Machine-learning estimates for materials that may not exist (not first-principles results):

Y2CuAl (Amm2) by ML-r2SCAN -> mean interband ε″ (800–2500 nm) 35.9
Lu2Si3Sn6Pd7Rh3 (Cmc21) by ML-r2SCAN -> unscreened free-carrier plasma energy ħω_p 2.92 eV
P3Ra2O4Br2 (P4) by ML-r²SCAN+rVV10 -> estimated E_g (direct) 1.89 eV
Mg10ZnPd6 (P-31m) by ML-r2SCAN -> spectral reflectance R(λ) at 633 nm 78.0 %
Zr5RuTe3 (P63/mcm) by ML-r2SCAN -> largest intraband plasma frequency 3.71 eV
KMg2F5 (P21/m) by ML-r²SCAN + SOC -> valence-band spin-splitting energy 0.00 meV
Sr2NiSb3Sn4 (P-4m2) by ML-r2SCAN -> D(E_F) 0.390 per eV per atom
Sc2OS2 (C2/m), at 300 K by ML-r²SCAN+rVV10 -> median τ of heat-carrying phonons 8.6 ps